These calculated values have been blurred a little, so none is exact.

The barrier height for holes going from Fe₂O₃ to CaMoO₄ that approximate r²SCAN+rVV10 with HSE06 band edges assigns to R-3c Fe2O3(01-12) on I41/a CaMoO4(001) is about 1.67 eV.
The approximate r²SCAN+rVV10 with HSE06 band edges prediction for the barrier height for holes going from NbO₂ to MgF₂ of tetragonal MgF₂(100) covered by tetragonal NbO₂(100) is 5.98 eV.
If you need the barrier height for holes going from InGaP₂ to SrNb₂O₆ for monoclinic SrNb₂O₆(010) covered by tetragonal InGaP₂(112) [zincblende (110)], approximate r²SCAN+rVV10 with HSE06 band edges gives 2.85 eV.
Question: For orthorhombic MgTi₂O₅(110) covered by ferroelectric orthorhombic HfO₂(100), what is the barrier height for holes going from HfO₂ to MgTi₂O₅ in approximate r²SCAN+rVV10 with HSE06 band edges? Answer: 0.15 eV.
System: cubic AlP(110) covered by HfO₂(010) [Pbca]; functional: approximate r²SCAN+rVV10 with HSE06 band edges; barrier height for holes going from HfO₂ to AlP: -3.08 eV.
The barrier height for holes going from InP to SrTiO₃ obtained with approximate r²SCAN+rVV10 with HSE06 band edges for cubic SrTiO₃(100) covered by cubic InP(100) is about 2.54 eV.
Within the approximate r²SCAN+rVV10 with HSE06 band edges approximation, the barrier height for holes going from BaZnO₂ to Ca₃SiO for orthorhombic Ca₃SiO(110) covered by trigonal BaZnO₂(101̄0) takes the value about -3.55 eV.
The approximate r²SCAN+rVV10 with HSE06 band edges prediction for the barrier height for holes going from TiO₂ to CuInO₂ of rhombohedral CuInO₂(011̄2) covered by TiO₂(110) [P4₂/mnm] is -2.93 eV.
Density functional theory with approximate r²SCAN+rVV10 with HSE06 band edges puts the barrier height for holes going from Ca₂Ge to Nd₂O₂Te for tetragonal Nd₂O₂Te(101) covered by orthorhombic Ca₂Ge(001) (remark: 4f levels left out) at about 2.1 eV.
We report the approximate r²SCAN+rVV10 with HSE06 band edges barrier height for holes going from ZrSiO₄ to BaTiSi₃O₉ for benitoite-type BaTiSi₃O₉(0001) covered by zircon-type ZrSiO₄(100) as -1.7 eV.
At the approximate r²SCAN+rVV10 with HSE06 band edges level, the barrier height for holes going from Sb₂S₃ to BaTiO₃ for orthorhombic perovskite BaTiO₃(010) covered by orthorhombic Sb₂S₃(100) is 1.45 eV.
As for cubic PbSe(110) covered by cubic Y₂O₃(110), the barrier height for holes going from Y₂O₃ to PbSe with approximate r²SCAN+rVV10 with HSE06 band edges comes out at -2.58 eV.
For trigonal SrSb₂O₆(101̄1) covered by wurtzite-derived Zn₂PN₃(100), the barrier height for holes going from Zn₂PN₃ to SrSb₂O₆ expected from approximate r²SCAN+rVV10 with HSE06 band edges is 2.13 eV.
Our approximate r²SCAN+rVV10 with HSE06 band edges estimate of the barrier height for holes going from CdS to BaZrO₃ for cubic BaZrO₃(110) covered by cubic CdS(110) is 1.63 eV.
